ML estimates for possibly hypothetical materials

ML-DFT (r2SCAN) run on Sr2Si5N8 (space group Pnma, no. 62) finished: mass density = 3.90 g/cm³